Estimated by a model fitted to DFT

With estimated r²SCAN+rVV10, we obtain for orthorhombic PdF4 (010)/cubic Cs2GeF6 (111) a W_sep of 0.31 J/m2.

Calculations on the Cd (0001)/Si-terminated RuSi (111) interface with estimated r²SCAN+rVV10 (remark: this method has passed no lab check, and failed one on pairs that react) yield a W_sep of 1.41 J/m2.

With estimated r²SCAN+rVV10, we obtain for monoclinic Hf2Te (100)/orthorhombic Sc2S3 (001) (remark: this method failed a lab check: work of separation) a W_sep of 1.12 J/m2.

Calculations on the Cu (001)/diamond-type C (111) interface with estimated r²SCAN+rVV10 (remark: this method failed its lab check) yield a W_sep of 1.56 J/m2.

With estimated r²SCAN+rVV10, we obtain for cubic Rh (110)/cubic PtIn2 (110) a W_sep of 3.45 J/m2.

With estimated r²SCAN+rVV10, we obtain for monoclinic As2S3 (010)/orthorhombic InS (010) a W_sep of 0.23 J/m2.

Calculations on cubic Cu3Au (111)/tetragonal ZrO2 (100) with estimated r²SCAN+rVV10 (remark: this method failed a lab check: work of separation) yield a W_sep of 1.03 J/m2.

With estimated r²SCAN+rVV10, we obtain for P63/mmc K3As(10-11) on P212121 BaSiO3(001) a W_sep of 0.46 J/m2.

With estimated r²SCAN+rVV10, we obtain for tetragonal Ca4As2O (001)/cubic LiCl (100) a W_sep of 0.4 J/m2.

Calculations on hexagonal Mg (10-11)/tetragonal Ti2N (111) with estimated r²SCAN+rVV10 yield a W_sep of 2.24 J/m2.

Calculations on the Al (001)/NbN (110) interface with estimated r²SCAN+rVV10 (remark: this method has passed no lab check, and failed one on pairs that react) yield a W_sep of 2.93 J/m2.

With estimated r²SCAN+rVV10, we obtain for I4/mmm NbGa3(101) on Pnma NiSi(111) a W_sep of 3.08 J/m2.

With estimated r²SCAN+rVV10, we obtain for orthorhombic TlF3 (010)/tetragonal MnF2 (101) a W_sep of 1.14 J/m2.

With estimated r²SCAN+rVV10, we obtain for P63/mmc Re(0001) on Fm-3m YB12(111) a W_sep of 6.26 J/m2.

Calculations on Pm-3m TiRu(110) on Ccce AuSn4(001) with estimated r²SCAN+rVV10 yield a W_sep of 2.84 J/m2.

With estimated r²SCAN+rVV10, we obtain for Pnma YAlO3(100) on C2/c BiVO4(010) a W_sep of 1.57 J/m2.

Calculations on the Ca (111)/MgAl2O4 (001) interface with estimated r²SCAN+rVV10 (remark: this method failed a lab check: a work of adhesion's change between two substrates) yield a W_sep of 0.59 J/m2.

With estimated r²SCAN+rVV10, we obtain for rhombohedral ScCl3 (0001)/rhombohedral Ba2BiSbO6 (0001) a W_sep of 0.27 J/m2.

With estimated r²SCAN+rVV10, we obtain for F-43m ZrCoBi(110) on C2/m AlNbO4(110) a W_sep of 1.64 J/m2.

Calculations on cubic YbHg (110)/hexagonal Hf (10-11) with estimated r²SCAN+rVV10 yield a W_sep of 2.55 J/m2.

Calculations on the Y (0001)/LaScO3 (100) interface with estimated r²SCAN+rVV10 (remark: this method failed a lab check: a work of adhesion's change between two substrates) yield a W_sep of 1.98 J/m2.

Calculations on rhombohedral PdCoO2 (01-12)/rhombohedral RbLaO2 (0001) with estimated r²SCAN+rVV10 (remark: this method failed a lab check: work of separation) yield a W_sep of 0.57 J/m2.

Calculations on cubic Co (100)/cubic HfC (100) with estimated r²SCAN+rVV10 yield a W_sep of 2.99 J/m2.

With estimated r²SCAN+rVV10, we obtain for rhombohedral Ca2PI (10-14)/cubic KCl (110) a W_sep of 0.4 J/m2.